Neither calculated nor measured, every value below is a machine-learned model's estimate of what the named method would find. Some random noise has been added.

For the As-Cd pair (As(O)–Cd(Si)) in zircon-type ZrSiO4, the binding energy (positive if they attract) (between neutral defects) at the ML-predicted HSE06 level of theory is 4.81 eV.
If ML-predicted HSE06 is used for a phosphorus–tantalum defect pair (P(O)–Ta(i)) in sinoite (Si2N2O), the resulting binding energy (neutral pair from neutral constituents, positive means attraction) is 4.95 eV.
Result for Ba on Si's site next to H on C's site in 3C-SiC (F-43m), ML-predicted HSE06 level, binding energy (positive means attraction) for neutral pair from neutral constituents: 3.8 eV.
Our ML-predicted HSE06 estimate of the binding energy (positive if they attract) (between neutral defects) for an oxygen–copper defect pair ($\mathrm{O_{N}}$–$\mathrm{Cu_{i}}$) in wurtzite gallium(III) nitride (P6$_{3}$mc, No. 186) is 0.9 eV.
The binding energy (neutral defects, positive if bound) obtained with ML-predicted HSE06 for a defect pair of a Mo interstitial and substitutional P on the O site (Mo_i–P_O) in m-HfO2 is about 4.11 eV.
For reference, the ML-predicted HSE06 binding energy (positive if they attract) (between neutral defects) for a Pt–Cr defect pair (Pt_i–Cr_i) in sinoite (Si2N2O) is 2.5 eV.
The ML-predicted HSE06 result for the binding energy Eb (neutral defects, energy released on pairing) of the Fe_In–Sb_P complex in ZB InP is about 0.41 eV.
Within the ML-predicted HSE06 approximation, the association energy (neutral defects, energy cost of separating the pair) for a complex of a Mg dopant on a B site and Cu at an interstitial site in hexagonal BN takes the value 5.5 eV.
For the complex formed by a B interstitial defect and a Zn dopant on an Al site (Bᵢ–Zn_{Al}) in alpha-Al₂O₃, we find the ML-predicted HSE06 pairing energy (energy cost of separating the pair) for neutral pair from neutral constituents to be 7.12 eV.
The binding energy (positive = bound) for neutral pair from neutral constituents that ML-predicted HSE06 assigns to the N_{i}-O_{i} associate in tetragonal strontium titanate (I4/mcm) is about 1.58 eV.
The ML-predicted HSE06 binding energy Eb for neutral pair from neutral constituents (positive means attraction) for a complex of a substitutional In impurity at the La site and the vanadium interstitial in A-lanthanum sesquioxide is 2.4 eV.
In the ML-predicted HSE06 description of a complex of a B interstitial and a substitutional As impurity at the B site (B$_{i}$–As$_{B}$) in c-BN, the binding energy (positive if they attract) (between neutral defects) is 0.2 eV.
Note on Co on the Ga site next to the N interstitial in monoclinic gallium oxide: binding energy of the complex (neutral defects, positive if bound) with ML-predicted HSE06 is about 1.56 eV.
